| Compound | Symmetry | Method | Remark | Minimum lattice contribution to the thermal conductivity [W/mK] |
|---|---|---|---|---|
| VGeTe | P4/mmm, No. 123 | ML-r2SCAN | probably metallic, and in good metals electrons carry most of the heat | 0.60 |
| YMo5As | P4/mmm, No. 123 | ML-r2SCAN | probably metallic, and in good metals electrons carry most of the heat | 0.9 |
| BaNb3S6 | P63/mcm | ML-r2SCAN | probably metallic, and in good metals electrons carry most of the heat | 0.73 |
| CaZr3InFeSn2 | P4/mmm, No. 123 | ML-r2SCAN | probably metallic, and in good metals electrons carry most of the heat | 0.65 |
| AgMn(SbO4)2 | P-1, No. 2 | ML-r2SCAN+U | - | 1.3 |
| Sr2Ca3Rh10O20 | Fd-3m, No. 227 | ML-r2SCAN | - | 1.1 |
| Sr4As3Ge | Pmm2, No. 25 | ML-r2SCAN | probably metallic, and in good metals electrons carry most of the heat | 0.52 |
| barium aluminosilicate | P21, No. 4 | ML-r2SCAN | - | 1.2 |
| BaP5O8 | P4/m, No. 83 | ML-r2SCAN | - | 0.70 |
| LaCo2Cu2Ag | Cmmm, No. 65 | ML-r2SCAN | probably metallic, and in good metals electrons carry most of the heat | 0.77 |
| CaLaZnInO6 | Pc, No. 7 | ML-r2SCAN+U | - | 1.2 |
| Ca2AuGa3 | P-6m2, No. 187 | ML-r2SCAN | probably metallic, and in good metals electrons carry most of the heat | 0.63 |
| strontium metavanadate | P-31m, No. 162 | ML-r2SCAN | - | 1.3 |
| CaW2O7 | P-1, No. 2 | ML-r2SCAN | - | 0.8 |
| ScTiCu4 | P4/mmm | ML-r2SCAN | probably metallic, and in good metals electrons carry most of the heat | 1.0 |
| TiAgAu4 | C2/m, No. 12 | ML-r2SCAN | probably metallic, and in good metals electrons carry most of the heat | 0.54 |
| Zn6AgAl | I4/mmm, No. 139 | ML-r2SCAN | probably metallic, and in good metals electrons carry most of the heat | 0.64 |
| Ba2Ni | I4/mmm, No. 139 | ML-r2SCAN+rVV10 | probably metallic, and in good metals electrons carry most of the heat | 0.23 |
| RuPd6Zn | P4/mmm, No. 123 | ML-r2SCAN | probably metallic, and in good metals electrons carry most of the heat | 0.9 |
| Tm2ScTiO | P4/mmm, No. 123 | ML-r2SCAN | probably metallic, and in good metals electrons carry most of the heat | 0.75 |
| BaMn(SiO3)2 | R-3, No. 148 | ML-r2SCAN+U | - | 1.2 |
| LaY3Ru8 | R3m, No. 160 | ML-r2SCAN | probably metallic, and in good metals electrons carry most of the heat | 0.64 |
| Y2MnCuO6 | Cc, No. 9 | ML-r2SCAN+U | - | 1.5 |
| Mg4InAg3 | P4/mmm, No. 123 | ML-r2SCAN | probably metallic, and in good metals electrons carry most of the heat | 0.63 |
| NiAl3 | I-4m2 | ML-r2SCAN | probably metallic, and in good metals electrons carry most of the heat | 1.4 |
| HfNb2Ge6 | C222, No. 21 | ML-r2SCAN | probably metallic, and in good metals electrons carry most of the heat | 1.1 |
| YbNi4Al8 | I4/mmm, No. 139 | ML-r2SCAN | probably metallic, and in good metals electrons carry most of the heat | 1.4 |
| GdRh2Bi2 | I4/mmm, No. 139 | ML-r2SCAN | probably metallic, and in good metals electrons carry most of the heat | 0.39 |
| InTi5S8 | C2/m, No. 12 | ML-r2SCAN | probably metallic, and in good metals electrons carry most of the heat | 0.9 |
| VZr4TiSi4 | P4/m, No. 83 | ML-r2SCAN | probably metallic, and in good metals electrons carry most of the heat | 1.3 |
| Sn2PtGe4 | C2/m | ML-r2SCAN | probably metallic, and in good metals electrons carry most of the heat | 0.63 |
| ZnRh2GaSi | P4/nmm, No. 129 | ML-r2SCAN | probably metallic, and in good metals electrons carry most of the heat | 0.9 |